# Surrogate-model predictions for materials that may not exist

When trigonal Ni7Te8PdAu8 (P3m1) is calculated with ML-r²SCAN+rVV10, the bulk modulus is 98 GPa.